CdN2Si [#33] was studied in ML-r2SCAN shifted to the HSE06 gap, where its long-wavelength index of refraction equals 2.20. BiLuSe5Sr2 [#12] was studied in ML-r2SCAN meta-GGA, where its volume per atom equals 28.8 Å³/atom. the Fe(111) [Im-3m]/ZrSiO4(100) [I4_1/amd] contact was studied in ML-r2SCAN+rVV10 with HSE06 band edges (remark: this method failed a lab check), where its EF − Ev at the interface equals 4.81 eV. MgRh2Sr2 [#15] was studied in ML-r2SCAN meta-GGA, where its ρλ product along the best axis equals 21.5 ×10⁻¹⁶ Ω m². Within ML-r2SCAN meta-GGA, Ti4Mn5FeSi2 [P3m1] is found to have a root-mean-square Fermi velocity of 1.89 ×10⁵ m/s. the Si–Zn0.1875Mg0.8125S0.5625Se0.4375 heterointerface (substrate: MgS(001)) was studied in ML-HSE06 + spin-orbit coupling, where its predicted energy gap of Si equals 0.90 eV. Within ML-r2SCAN meta-GGA, AgZr2S3 [P63/mmc] is found to have a N(EF) of 0.424 per eV per atom. Mo2P [#160] was studied in ML-r2SCAN meta-GGA, where its absorption cross section per particle volume (C_abs/V) for a small sphere immersed in water, 700 to 1350 nm equals 4.00 μm²/μm³. Within ML-r2SCAN+rVV10, Cl4HgNa2 [#227] is found to have an elastic constant C44 of 11.1 GPa. Within ML-r2SCAN meta-GGA, LaScSi3 [#65] is found to have an average interband ε₂ between 800 and 2500 nm of 37.1. Within ML-r2SCAN meta-GGA, Nb6MoCo [I4/mmm] is found to have a largest on-site spin moment (sphere-integrated) of 1.55 μ_B. Within ML-r2SCAN+rVV10, CaSbSc [#129] is found to have an absorptive part of the interband relative permittivity at 1.25 eV of 8.5. YO8Cu4 [I4/mmm] was studied in ML-r2SCAN meta-GGA, where its absorptive part of the interband relative permittivity at 0.5 eV equals 7.7. Within ML-HSE06 hybrid DFT, SrMnSiO4 [Pnma] is found to have a max. atomic moment of 4.2 μ_B. Within ML-r2SCAN+U shifted to the HSE06 gap, F8MgNi3 [#166] is found to have an optical constant n at 589 nm of 1.52. Rb2NSb [Cmcm] was studied in ML-r2SCAN+rVV10 shifted to the HSE06 gap, where its long-wavelength index of refraction equals 2.48.